Estimates, from a fitted model

# ML-estimated elastic constant C33 [GPa]; ML-estimated volume per atom [Å³]; ML-estimated elastic modulus [GPa]
Cs2 Na1 Nd3 O6: 130 18.54 100
Cs1 O3 Ta1: 105 17.42 100
Ca5 H1 O12 P3: 169 12.35 100
S5Hf3: 92 20.5 100
F2 Rh1: 188 12.46 79
Sr0.25Ca0.75H2O2: 36.9 11.09 51
Ge2 Zn1: 123 20.0 90
Sm0.1B1.9O3: 91 10.18 100